- aluminum chromate (space group P2_1/c, monoclinic): ML-DFT (r2SCAN) E_f -2.18 eV atom⁻¹
- Mg3In2S6 (space group C2/c, monoclinic): ML-r²SCANh E_f -1.23 eV atom⁻¹
- C12H22Cl2MgN10O6 (space group P-1, triclinic): ML-r²SCAN+rVV10 E_f -0.48 eV atom⁻¹
- LaPd2Zn (space group P4_1, tetragonal): ML-DFT (r2SCAN) E_f -0.75 eV atom⁻¹
- LaEr6ScS12 (space group Cmmm, orthorhombic): ML-r²SCAN+rVV10 E_f -2.40 eV atom⁻¹
- Mg2GaSbTe2 (space group P3m1, trigonal): ML-r²SCAN+rVV10 E_f -0.67 eV atom⁻¹
- Mg6Ir2O9 (space group P-31m): ML-r²SCAN+U E_f -2.30 eV atom⁻¹
- Pd2Au3SbTe12 (space group P2/m, monoclinic): ML-r²SCAN+rVV10 E_f -0.14 eV atom⁻¹